Machine-learning estimates, not calculations

[surrogate r²SCAN+rVV10] cubic MgPd(100)/orthorhombic Rb2ZnCl4(001) (remark: this method failed a lab check: work of separation): work of separation = 0.52 J/m²
[surrogate r²SCAN+rVV10] P63/mmc C(0001) on I-42d AgAlTe2(101) (remark: this method failed a lab check: work of separation): work of separation = 0.25 J/m²
[surrogate r²SCAN+rVV10] B2 TiRe(110)/hexagonal Mo2GaC(0001): work of separation = 5.9 J/m²
[surrogate r²SCAN+rVV10] tetragonal CrO2(100)/α-Ga(111): work of separation = 1.65 J/m²
[surrogate r²SCAN+rVV10] tetragonal Pb2ZrTiO6(110) [perovskite (100)]/hexagonal KSnAs(10-10): work of separation = 0.88 J/m²
[surrogate r²SCAN+rVV10] cubic YPt3(100)/cation-ordered rock-salt Li3NbO4(110) (remark: this method failed a lab check: work of separation): work of separation = 1.12 J/m²
[surrogate r²SCAN+rVV10] tetragonal TiAl(101)/rhombohedral B13C2(0001): work of separation = 4.49 J/m²
[surrogate r²SCAN+rVV10] orthorhombic Mo2C(010)/fcc Rh(111): work of separation = 5.12 J/m²
[surrogate r²SCAN+rVV10] hexagonal Nb3Te4(10-10)/hexagonal Ti(10-11): work of separation = 2.46 J/m²
[surrogate r²SCAN+rVV10] P4/mbm Hf3Si2(110) on I4/mcm W5Si3(101): work of separation = 4.91 J/m²
[surrogate r²SCAN+rVV10] cubic YB12(111)/orthorhombic Cu3Sn(100): work of separation = 3.48 J/m²
[surrogate r²SCAN+rVV10] P4/nmm NdOCl(001) on Cmc21 SrBi2Ta2O9(100): work of separation = 0.8 J/m²
[surrogate r²SCAN+rVV10] R-3m PtCoO2(11-20) on Fm-3m TaN(100): work of separation = 3.01 J/m²
[surrogate r²SCAN+rVV10] P4/mbm Hf3Ge2(110) on Pm-3m YZn(100): work of separation = 3.34 J/m²
[surrogate r²SCAN+rVV10] orthorhombic Ca2SnO4(010)/cubic K2PdCl6(111): work of separation = 0.83 J/m²
[surrogate r²SCAN+rVV10] Fm-3m ScSb(100) on P-6m2 MoP(10-11): work of separation = 2.49 J/m²
[surrogate r²SCAN+rVV10] Li(110)/SrF2(110) (fluorite structure) (remark: this method failed a lab check: a work of adhesion's change between two substrates): work of separation = 0.66 J/m²
[surrogate r²SCAN+rVV10] hexagonal Ru7B3(10-10)/monoclinic Ga4GeO8(001) (remark: this method failed a lab check: work of separation): work of separation = 1.97 J/m²
[surrogate r²SCAN+rVV10] Ti(0001)/LaGaO3(010) (orthorhombic perovskite structure) (remark: this method failed a lab check: a work of adhesion's change between two substrates): work of separation = 4.89 J/m²
[surrogate r²SCAN+rVV10] tetragonal Ta2Ni(101)/cubic RuAl(100): work of separation = 6.54 J/m²
[surrogate r²SCAN+rVV10] D03 LaMg3(100)/orthorhombic Ir3Si4(100): work of separation = 2.88 J/m²
[surrogate r²SCAN+rVV10] Fm-3m LaSe(100) on Pm-3m TiIr3(100): work of separation = 2.76 J/m²
[surrogate r²SCAN+rVV10] cubic Laves phase HfMo2(100)/L12 CuAu3(100): work of separation = 4.24 J/m²
[surrogate r²SCAN+rVV10] rhombohedral B13C2(0001)/hexagonal Zr3Al3C5(0001): work of separation = 3.49 J/m²